Machine-learning estimates, not calculations

According to surrogate r2SCAN+rVV10, P63/mmc NiSb(10-11) on Pa-3 FeS2(100) (remark: this method failed a lab check: work of separation) has a work of separation W$_{sep}$ of 1.54 J/m2.
According to surrogate r2SCAN+rVV10, a RuSb$_2$ (110)/NbRuSb (100) junction has a work of separation W$_{sep}$ of 1.81 J/m2.
According to surrogate r2SCAN+rVV10, Ni (001) deposited on CrB-structured NbB (010) (remark: this method has passed no lab check, and failed one on pairs that react) has a work of separation W$_{sep}$ of 4.74 J/m2.
According to surrogate r2SCAN+rVV10, a CoGa (111)/α-W (110) junction has a work of separation W$_{sep}$ of 4.95 J/m2.
At the surrogate r2SCAN+rVV10 level, a TiAlN$_2$ (001) [rock salt (100)]/cubic TaN (100) junction shows a work of separation W$_{sep}$ of 1.79 J/m2.
At the surrogate r2SCAN+rVV10 level, a ThNi$_2$ (10-10)/CrSBr (001) junction (remark: this method failed a lab check: work of separation) shows a work of separation W$_{sep}$ of 0.66 J/m2.
According to surrogate r2SCAN+rVV10, a NdGa$_2$ (0001)/TiGe$_2$ (010) junction has a work of separation W$_{sep}$ of 2.42 J/m2.
According to surrogate r2SCAN+rVV10, a Ba$_2$PdF$_6$ (100)/ZrCoBi (100) junction has a work of separation W$_{sep}$ of 1.55 J/m2.